Surrogate-model predictions

We ran ML-predicted r2SCAN+rVV10 on tetragonal InGaP2(001) [zincblende (100)] covered by C54 RuAl2(001) and found that its work of separation (WoS) is 1.9 J m⁻².